Values estimated by a neural network for possibly hypothetical materials:

| compound | symmetry | method | ρ$_{0λ}$ along the best axis [×10⁻¹⁶ Ω m²] |
|---|---|---|---|
| tetragonal Cu$_4$Pt$_3$GaCa$_2$ | #115 | ML-DFT (r2SCAN) | 14.9 |
| Ti5TaB3 | C2/m | ML-DFT (r2SCAN) | 10.5 |
| BrIn2 | Pnma | ML-DFT (r2SCAN) | 17.8 |
| BaRhPtBi2 | P21/m | ML-DFT (r2SCAN) | 13.8 |
| orthorhombic RePbO$_4$ | #63 | ML-DFT (r2SCAN) | 16.1 |
| MnGaZr | P4/nmm | ML-DFT (r2SCAN) | 17.1 |
| orthorhombic Mg$_2$LaB$_2$ | #63 | ML-r²SCAN+rVV10 | 11.5 |
| orthorhombic AuCaGe | #62 | ML-DFT (r2SCAN) | 15.6 |
| tetragonal Ag$_3$La$_2$Y | #123 | ML-DFT (r2SCAN) | 12.3 |
| hexagonal Ga$_3$Pd$_6$Ba$_2$ | #189 | ML-DFT (r2SCAN) | 18.6 |
| rhombohedral Zn$_2$Zr$_5$C$_3$ | #166 | ML-DFT (r2SCAN) | 15.3 |
| orthorhombic PtMgSr$_2$ | #63 | ML-DFT (r2SCAN) | 19.7 |
| orthorhombic Al$_3$TaFe$_2$ | #65 | ML-DFT (r2SCAN) | 17.1 |
| tetragonal BaAs$_4$Ir$_3$Pd$_4$ | #136 | ML-DFT (r2SCAN) | 16.9 |
| La4CuBi | P21/m | ML-DFT (r2SCAN) | 28.5 |
| tetragonal Pd$_2$SrGe$_2$ | #139 | ML-DFT (r2SCAN) | 10.3 |